# A fitted model's guesses for known or invented materials (not calculations)

crystal; symmetry; functional; result
Ba2Mg2As2O; P-3m1; ML-r2SCAN+rVV10; hole mass 0.7 m0
monoclinic Li4FeVO6; C2, #5; ML-r2SCAN+U; hole mass 3 m0
monoclinic Li2Mn2O3; C2/c, #15; ML-r2SCAN+U; hole mass 4 m0
hexagonal GaReH9; P6_3/mmc, #194; ML-DFT (r2SCAN); hole mass 1.8 m0
Hf2TiN4; Cmcm; an ML model of a calculation of effective masses (r2SCAN on HSE06's structure, without spin-orbit coupling); ⟨mh*⟩ 0.8 m0
monoclinic Sr2LaWO6; C2/m, #12; ML-r2SCAN+U; hole mass 6 m0
K2LiAsO4; C2/m; an ML model of a calculation of effective masses (r2SCAN on HSE06's structure, without spin-orbit coupling); ⟨mh*⟩ 7 m0
orthorhombic CsRbPHO3; Pmm2, #25; ML-DFT (r2SCAN); hole mass 5 m0
tetragonal SrCaMn2N6; I-42m, #121; ML-r2SCAN+U; hole mass 2.2 m0
Ra7Y14Ga2Te2Se29; P21; ML-r2SCAN+rVV10; hole mass 1.2 m0
monoclinic B14H8Br2Se2; C2/c, #15; ML-r2SCAN+rVV10; hole mass 3.2 m0
monoclinic Cs2Mn9Tl7FeF30; C2/c, #15; ML-r2SCAN+U; hole mass 34 m0